Machine-learning estimates (not calculations).

Task: estimate the ML-r2SCAN+rVV10 result for K4Tl3In3I6Br4 [P2_1/c, no. 14].
Answer: valence-band hole effective mass 1.19 mₑ

Task: estimate the ML-r2SCAN+rVV10 result for S4H20N18O2 [Cmc2_1, no. 36].
Answer: valence-band hole effective mass 10.7 mₑ

Q: What does ML-r²SCAN give for ScSi2O6 [P-1]?
A: The valence-band hole effective mass is 7.7 mₑ.

Task: estimate the ML-r²SCAN result for AgCuTiS3 [P2_1/m, no. 11].
Answer: valence-band hole effective mass 0.89 mₑ

Task: estimate the ML-r2SCAN+rVV10 result for In4GeSe4 [Pa-3].
Answer: valence-band hole effective mass 1.15 mₑ

Q: What does ML-r²SCAN give for PbCa2F8 [Cm, no. 8]?
A: The valence-band hole effective mass is 9.4 mₑ.

Q: What does ML-r²SCAN give for CaPdO2 [C2/m, no. 12]?
A: The valence-band hole effective mass is 2.02 mₑ.

Task: estimate the ML-r²SCAN result for Pb2TlMoO6 [C2/m, no. 12].
Answer: valence-band hole effective mass 1.76 mₑ

Q: What does ML-r²SCAN give for ScGaIrO6 [P-31c, no. 163]?
A: The valence-band hole effective mass is 3.00 mₑ.

Task: estimate the ML-r²SCAN result for KGdSnS4 [Imma].
Answer: valence-band hole effective mass 1.28 mₑ

Q: What does ML-r²SCAN give for CeEr3CdAs3F24 [Cm, no. 8]?
A: The valence-band hole effective mass is 10.1 mₑ.

Q: What does ML-r²SCAN give for bismuth tungstate [Aea2, no. 41]?
A: The valence-band hole effective mass is 3.3 mₑ.

Q: What does ML-r2SCAN+rVV10 give for Sr2Cu2PI2F3 [P2, no. 3]?
A: The valence-band hole effective mass is 0.88 mₑ.

Task: estimate the ML-r²SCAN result for BiAuO3 [Pbcm, no. 57].
Answer: valence-band hole effective mass 1.39 mₑ

Task: estimate the ML-r2SCAN+rVV10 result for Cs3Mg5Be7As9 [P-42m, no. 111].
Answer: valence-band hole effective mass 0.59 mₑ

Q: What does ML-r2SCAN+rVV10 give for Ag2Se2O7 [P-1, no. 2]?
A: The valence-band hole effective mass is 5.6 mₑ.

Q: What does ML-r2SCAN+rVV10 give for Zn4MnTe4Se [I-4, no. 82]?
A: The valence-band hole effective mass is 0.76 mₑ.

Task: estimate the ML-r²SCAN result for YCu2ScO2Se2 [P4mm].
Answer: valence-band hole effective mass 0.86 mₑ

Q: What does ML-r2SCAN+rVV10 give for C7H19Cl2N3OPtS [Cc, no. 9]?
A: The valence-band hole effective mass is 17.8 mₑ.

Task: estimate the ML-r2SCAN+rVV10 result for Y2SiBr2 [P-3m1, no. 164].
Answer: valence-band hole effective mass 1.03 mₑ

Task: estimate the ML-r2SCAN+rVV10 result for SiSn8GeTe6Se6 [C2/c, no. 15].
Answer: valence-band hole effective mass 0.35 mₑ

Task: estimate the ML-r2SCAN+rVV10 result for Na3TlCl6 [C2, no. 5].
Answer: valence-band hole effective mass 5.5 mₑ

Task: estimate the ML-r2SCAN+U result for MnMoSeO6 [P2_12_12, no. 18].
Answer: valence-band hole effective mass 7.3 mₑ

Q: What does ML-r²SCAN give for AgInGe2O6 [C2/c, no. 15]?
A: The valence-band hole effective mass is 7.6 mₑ.

Task: estimate the ML-r²SCAN result for BaCaTiPbO6 [Pm].
Answer: valence-band hole effective mass 2.27 mₑ

Q: What does ML-r2SCAN+rVV10 give for Li2ScZrSb8O15N [C2]?
A: The valence-band hole effective mass is 3.24 mₑ.

Q: What does ML-r²SCAN give for lanthanum diarsenide [P2_1/c, no. 14]?
A: The valence-band hole effective mass is 0.45 mₑ.

Q: What does ML-r2SCAN+rVV10 give for RbSnAs [P63mc]?
A: The valence-band hole effective mass is 0.36 mₑ.

Q: What does ML-r²SCAN give for copper hydroxyfluoride [Pnma, no. 62]?
A: The valence-band hole effective mass is 4.3 mₑ.

Q: What does ML-r²SCAN give for KC3O4N3 [C2/m, no. 12]?
A: The valence-band hole effective mass is 1.44 mₑ.

Q: What does ML-r²SCAN give for LiCdPO4 [P-42_1c, no. 114]?
A: The valence-band hole effective mass is 3.05 mₑ.

Q: What does ML-r²SCAN give for Ca3USc2P6 [C2, no. 5]?
A: The valence-band hole effective mass is 1.44 mₑ.